Surrogate-model predictions for real and hypothetical materials (not first-principles results):

ML-r2SCAN+rVV10 run on rhombohedral Ni3S2(10-11) on top of tetragonal MoO2(101) finished: contact potential difference V_CPD = 1.3 eV
ML-r2SCAN+rVV10 run on cubic Pt(111) on top of tetragonal In(101) finished: contact potential difference V_CPD = 1.8 eV